ML-r2SCAN+rVV10 with HSE06 band edges predicts that a trigonal SiTe$_2$(0001) contact on hexagonal AlN(10$\bar{1}$0) (remark: this method failed a lab check) has an electron barrier height of 3.67 eV.